Surrogate-model predictions

1. Sr2NI(10-14)/OsAl2(110): estimated r2SCAN+rVV10 interface separation energy 1.16 J/m^2